- TiSi2Sn3Ge7O24 (P1): ML-DFT (r2SCAN) bulk modulus 52 GPa
- Y4N3S(11-20) surface (P63/mmc): ML-DFT (PBEsol) work function 2.68 eV
- Hf4Al(100) surface (Imma): ML-DFT (r2SCAN) surface energy 1.97 J/m2
- feldspar-type SrGa2Si2O8, P_Si: ML-hybrid DFT (HSE06) (remark: further charges may be stable) transition level above valence band (0/-1) 5.31 eV
- interface of Al0.5625Ga0.4375As0.625Sb0.375 with In0.3125Al0.6875As0.875Sb0.125, coherently strained to (001)-oriented In0.482Al0.518As: ML-HSE06 + SOC (remark: this method failed a lab check) electron barrier from the first layer into the second -0.20 eV
- LiGdMo2O8 (Cm), at 300 K: ML-DFT (r2SCAN) isotopically pure lattice thermal conductivity 1.81 W/(m K)
- SrP(10-10) (P-62m) on a Sb2S3(100) (Pnma) substrate: ML-r²SCAN+rVV10 with HSE06 band edges valence offset (film less substrate) 0.90 eV
- BaZn2Sb2 (Pnma): ML-HSE06+D3 predicted band gap 0.20 eV
- La4C3(110) surface (I-43d), from the bulk band edges: ML-hybrid DFT (HSE06) ionization energy 2.72 eV
- Y5Co2Al2 (Pbam): ML-DFT (r2SCAN) plasma frequency 1.66 eV
- NbNiAgW3 (I4/m): ML-DFT (r2SCAN) plasma frequency 3.82 eV
- Ti3Mo6Rh(110) surface (P4/mmm): ML-DFT (r2SCAN) work function 4.53 eV
- Ni3Sn4(001) (C2/m)/SrHfO3(001) (Pnma): ML-r²SCAN+rVV10 with HSE06 band edges (remark: this method failed a lab check) electron barrier 1.97 eV
- a-NbSi (atomic ratio Nb:Si = 34:66, 2.617 g/cc): ML-r²SCAN+rVV10 (remark: a learned potential made the glass) Young's modulus 172 GPa
- Pt (P63/mmc), dilute Ti solute: ML-DFT (r2SCAN) heat of solution from its element -4.04 eV
- amorphous Co62Al38 oxide: ML-DFT (r2SCAN) (remark: a learned potential made the glass) static dielectric constant 11.5
- amorphous SiO2/HfO2 with an oxide layer of 75% Eu and 25% Lu: ML-DFT (r2SCAN) (remark: a learned potential made the glass; this method failed a lab check; the HfO2 is largely crystalline) threshold shift -0.379 V
- Be3BiTe4 (I-42m), Be migration by the vacancy mechanism, path: the easiest: ML-r²SCAN on a learned potential's paths migration barrier 1.20 eV
- Sc2Sn (I4/mcm), interchange of one Sn atom and one Sc atom, charge: 0: ML-DFT (r2SCAN) energy to exchange two nearby atoms 2.97 eV
- P3ZnO(100) surface (Cmcm): ML-DFT (r2SCAN) work function 4.95 eV
- Pd2As on CdSe(0001): ML-r²SCAN with HSE06 band edges (remark: this method failed a lab check) electron barrier 0.12 eV
- amorphous Si70N13Al10Na7 oxide: ML-r²SCAN with HSE06's shift (remark: a learned potential made the glass; this method failed a lab check) predicted Tauc gap 6.33 eV
- AlICl6 (P21), Te_Cl: ML-r²SCAN+rVV10 with HSE06 band edges (remark: further charges may be stable) transition level above valence band (0/-1) 2.02 eV
- Y2Zn2O5 (Pnma): ML-DFT (r2SCAN) bulk modulus 137 GPa